# A fitted model's guesses for possibly hypothetical materials

When the ScNi2/Ge(100) contact is calculated with ML-r2SCAN with HSE06 band edges (remark: this method failed a lab check), the electron injection barrier is 0.30 eV. When Sr5Y2Sc3Zn2Ge5Pd3 in No. 162 is calculated with ML-r2SCAN, the shear modulus of elasticity is 29.4 GPa. We ran ML-r2SCAN on Li2In2GeS6 in No. 9 and found that its clamped-ion dielectric permittivity ε(∞) is 4.78. When InP/In0.5Al0.5As on In0.9375Ga0.0625P(001) is calculated with ML-HSE06 + SOC (remark: this method failed a lab check), the band offset CBM(In0.5Al0.5As) − CBM(InP) is 0.24 eV. We ran ML-r2SCAN+rVV10 on TlK2PrSb2O6 in No. 164 and found that its formation energy is -1.97 eV atom⁻¹. When the KNbO3/Ag0.5K0.5TaO3 heterojunction on a (001) LaScO3 substrate is calculated with an ML model of a dielectric-dependent hybrid + SOC (remark: this method failed a lab check), the band offset CBM(K0.5Ag0.5TaO3) − CBM(KNbO3) is 0.71 eV. When Ra2YbPaO6 in No. 225 (at 300 K) is calculated with ML-r2SCAN, the lattice thermal conductivity without isotope scattering is 4.0 W/mK. When Al_C in SrB2C2 in No. 140 is calculated with an ML model of the study of a defect (r2SCAN, against HSE06's band edges) (remark: further charges may be stable), the mid-gap defect formation energy in the most favourable chemical-potential limit is 4.43 eV. When Y3Ga3RhPtCu in P-6 is calculated with ML-r2SCAN, the shear modulus of elasticity is 39.2 GPa. We ran ML-HSE06 on amorphous Si23Te62S15 (remark: a learned potential made the glass) and found that its estimated bandgap without tail states is 1.74 eV. We ran ML-r2SCAN on a neutral Bi vacancy in TbBi2O4Cl in P4/mmm (Bi-rich) and found that its defect formation energy is 6.27 eV. We ran ML-r2SCAN with HSE06 band edges on Na_Ca in SrCa5O6 in No. 12 (in the growth that favours it most) (remark: further charges may be stable) and found that its energy of defect formation with the Fermi level at the gap centre is -0.81 eV.